Values estimated by a neural network for materials that may not exist (not simulated directly)

Ba6MnCo5Sn6O24 (space group P1)
functional: ML-r2SCAN+U shifted to the HSE06 gap
estimated absorption threshold measured from the band-gap energy: 0.728 eV

AcYV4Bi2O16 (space group P-1)
functional: ML-r2SCAN shifted to the HSE06 gap+SOC
estimated absorption threshold measured from the band-gap energy: 0.055 eV

K2PrF5 (space group Pnma)
functional: ML-r2SCAN+rVV10 shifted to the HSE06 gap
remark: 4f levels left out
estimated absorption threshold measured from the band-gap energy: 0.147 eV

C4H14O6Ta2Sn (space group P21/c)
functional: ML-r2SCAN+rVV10 shifted to the HSE06 gap
estimated absorption threshold measured from the band-gap energy: 0.066 eV